Surrogate-model predictions

estimated hybrid DFT (HSE06) gives a complex of interstitial Co and interstitial Mn in 3C-silicon carbide [F-43m, no. 216] (remark: shallow levels aren't counted) a transition level above valence band (+4/+3) of 0.13 eV.
ML-estimated hybrid DFT (HSE06) predicts that a complex of In incorporated on the Hf sublattice and an O interstitial in baddeleyite-type hafnium oxide has a binding energy (positive if they attract) (In_Hf(-1) + O_i(0) → In_Hf–O_i(-1)) of 0.18 eV.
ML-estimated hybrid DFT (HSE06) predicts that La on Ga's site next to a vacancy of Ga in wurtzite GaN [P63mc] (remark: shallow levels aren't counted) has a transition level above valence band (-1/-2) of 1.98 eV.
ML-hybrid DFT (HSE06) predicts that a complex of Sc incorporated on the Ga sublattice and interstitial Mn in monoclinic gallium oxide has a binding energy (positive if they attract) (Sc_Ga(0) + Mn_i(0) → Sc_Ga–Mn_i(0)) of 0.13 eV.
surrogate hybrid DFT (HSE06) gives Ni on Al's site next to interstitial H in wurtzite AlN [P63mc] a binding energy (positive if they attract) (Ni_Al(-2) + H_i(-1) → Ni_Al–H_i(-3)) of -0.59 eV.